* BaSrBe12Sn7 [I-4m2]: ML-r²SCAN formation energy -0.01 eV atom⁻¹
* In2SnBr6 [P-1]: ML-r2SCAN+rVV10 hole effective mass 1.51 m0